Neural-network predictions for known or invented materials (not calculations)

Within ML-r²SCAN+rVV10, amorphous Ge23Ga40Se37 (remark: a learned potential made the glass) is found to have a ΔE_form of -0.31 eV/atom.

amorphous Sn82Ti13Hf5 oxide was studied in ML-r²SCAN+rVV10 (remark: a learned potential made the glass), where its ΔE_form equals -2.03 eV/atom.

amorphous Sn50As42Ga8 oxide was studied in ML-r²SCAN+rVV10 (remark: a learned potential made the glass), where its ΔE_form equals -1.68 eV/atom.

amorphous 50.4Ga2O3–49.6SnO2 (mol%) was studied in ML-r²SCAN+rVV10 (remark: a learned potential made the glass), where its ΔE_form equals -1.90 eV/atom.